According to ML-r2SCAN+rVV10 and r2SCAN, CuCdBeAlTe4 (I-4) has an IR intensity summed over all modes of 1863 km/mol.
According to ML-r2SCAN+rVV10 and r2SCAN, K5NaCl6 (C2/m) has an IR intensity summed over all modes of 1252 km/mol.